Estimates, from a fitted model

Columns: ML-estimated band gap [eV]; ML-estimated formation enthalpy [eV/atom]
iron magnesium arsenide Fe$_{0.95}$Mg$_{0.05}$As$_{2}$: 0.22 -0.29
La0.8Eu0.2VO4: 3.12 -3.2
Cs$_{2.25}$K$_{0.75}$CoC$_{6}$N$_{6}$: 5.25 -0.21
Cr$_{0.25}$La$_{0.75}$OBiS$_{2}$: 0.81 -1.7
Cu3As0.22Sb0.78S4: 0.99 -0.28
Ni$_{0.7}$Zn$_{0.3}$B$_{4}$O$_{7}$: 4.75 -2.5
Na3Gd9Ti3Tl4Te27: 0.27 -1.1
Ba1 Bi1 Br1 O2: 3.48 -2.1
CaAs1.6P0.4O6: 5.22 -2.2
beryllium antimonide BeSb: 0.67 -0.03
zinc nickel oxide Zn$_{0.04}$Ni$_{0.96}$O: 3.84 -1.3
ZrIrGe0.02Sb0.98: 1.94 -1.0
Na3Mg(BO2)5: 4.51 -2.6
Zr$_{1.8}$Ta$_{0.2}$N$_{3.03}$O$_{0.12}$: 1.84 -1.7
MnCu2(PO4)2: 2.37 -2.0
SnSe0.02S0.98: 1.10 -0.52